Machine-learning estimates, not calculations

estimated HSE06 gives the nearest-neighbour configuration of Ge occupying one Si site and the Se-on-C substitution in 4H-SiC an energy released by the reaction Ge_Si(0) + Se_C(+1) → Ge_Si–Se_C(+1) of -0.05 eV.